{"formula": "AgCd2AlTe4", "sg": "I-42m", "xc": "ML-HSE06+D3", "heat of formation [eV/atom]": -0.46}
{"formula": "Hf", "sg": "P63/mmc", "case": "dilute Al solute", "xc": "ML-r²SCAN", "impurity solution energy relative to its pure element [eV]": -0.63}
{"formula": "monoclinic KTaOF₄", "sg": "C2", "xc": "ML-HSE", "estimated E_g [eV]": 6.81}
{"formula": "hexagonal AlN (aluminum nitride)", "sg": "P6₃mc", "case": "Vac_{N} migration, ion charge: -3, path: the easiest", "xc": "ML-r²SCAN on a learned potential's paths", "migration barrier [eV]": 3.15}
{"formula": "amorphous Pb₀.₆Ti₀.₄O₁.₄", "xc": "ML-r²SCAN+rVV10", "remark": "a learned potential made the glass", "E_form [eV/atom]": -2.28}
{"formula": "rhombohedral copper beryllium aluminum oxide CuBe₄AlO₆", "sg": "R3̄m", "xc": "ML-r²SCAN+U+rVV10", "estimated E_g [eV]": 3.48}
{"formula": "amorphous W₀.₇₇N₀.₂₃", "xc": "ML-r²SCAN", "remark": "a learned potential made the glass", "E_form [eV/atom]": 0.19}
{"formula": "orthorhombic manganese hafnium oxide MnHf₂O₅", "sg": "Cmcm", "case": "(023) slab", "xc": "ML-r²SCAN+U", "valence band maximum below the vacuum level [eV]": 5.38}